Estimated by a model fitted to DFT

Q: What does surrogate r²SCAN+rVV10 give for hexagonal Ti(10-10)/cubic TiRu(110)?
A: The ideal work of separation (W_sep) is 4.56 J m⁻².